Estimates for ideal, clean interfaces

Crystal  Functional  Remark  Result
Fm-3m ThSe(100) on P21/m Pt6Si5(001)  ML-r2SCAN+rVV10  -  ideal work of separation (W_sep) 2.74 J/m2
tetragonal ZrO2(001)/Rb2Se3(010)  ML-r2SCAN+rVV10  -  ideal work of separation (W_sep) 0.49 J/m2
P4/nmm ZrS(001) on Im-3m Fe(110)  ML-r2SCAN+rVV10  -  ideal work of separation (W_sep) 1.98 J/m2
orthorhombic CsPbBr3(010)/Ge(110)  ML-r2SCAN+rVV10  -  ideal work of separation (W_sep) 0.59 J/m2
NbC(100)/PdHg(110)  ML-r2SCAN+rVV10  -  ideal work of separation (W_sep) 1.55 J/m2
Nb2GaC(0001)/CoSn2(101)  ML-r2SCAN+rVV10  -  ideal work of separation (W_sep) 3.43 J/m2
NiB(110)/Ta2AlC(0001)  ML-r2SCAN+rVV10  -  ideal work of separation (W_sep) 5.12 J/m2
TiB(101)/Cu2ZnSiS4(010)  ML-r2SCAN+rVV10  this method failed a lab check: work of separation  ideal work of separation (W_sep) 2.52 J/m2
ScSi(111)/GdGaO3(100)  ML-r2SCAN+rVV10  this method failed a lab check: work of separation  ideal work of separation (W_sep) 1.54 J/m2
P4/nmm ThOS(001) on Pnnm CaCl2(010)  ML-r2SCAN+rVV10  -  ideal work of separation (W_sep) 0.69 J/m2
P42/mnm TiO2(110) on Fmmm Cs2P3(111)  ML-r2SCAN+rVV10  -  ideal work of separation (W_sep) 0.61 J/m2
HfTe3(001)/Y2C3(110)  ML-r2SCAN+rVV10  -  ideal work of separation (W_sep) 1.77 J/m2
PtGe(001)/Ho2O2Se(01-11)  ML-r2SCAN+rVV10  this method failed a lab check: work of separation  ideal work of separation (W_sep) 0.99 J/m2
Re(0001) on top of LaGaO3(010)  ML-r2SCAN+rVV10  this method failed a lab check: a work of adhesion's change between two substrates  separation work 2.54 J/m2
LaTe(100)/Ti5Al2C3(0001)  ML-r2SCAN+rVV10  -  ideal work of separation (W_sep) 1.89 J/m2
ZnSiO3(100)/RbAlF4(100)  ML-r2SCAN+rVV10  -  ideal work of separation (W_sep) 0.75 J/m2
BaNb4O6(001)/UO3(100)  ML-r2SCAN+rVV10  this method failed a lab check: work of separation  ideal work of separation (W_sep) 1.63 J/m2
NbAs(103)/Nb(100)  ML-r2SCAN+rVV10  -  ideal work of separation (W_sep) 3.55 J/m2
I4/m Nb5Te4(110) on Pnnm FeSe2(010)  ML-r2SCAN+rVV10  this method failed a lab check: work of separation  ideal work of separation (W_sep) 0.62 J/m2
Fm-3m Pd(100) on Pm-3n Mo3Ge(100)  ML-r2SCAN+rVV10  -  ideal work of separation (W_sep) 4.67 J/m2
Hf(0001) on top of TiC(001)  ML-r2SCAN+rVV10  this method has passed no lab check, and failed one on pairs that react  separation work 3.53 J/m2
MgBr2(0001)/BAs(111)A  ML-r2SCAN+rVV10  -  ideal work of separation (W_sep) 0.22 J/m2
Fm-3m Rb2Se(110) on Pm-3m KTaO3(110)  ML-r2SCAN+rVV10  -  ideal work of separation (W_sep) 0.78 J/m2
YPd3(111)/WN(10-10)  ML-r2SCAN+rVV10  -  ideal work of separation (W_sep) 2.03 J/m2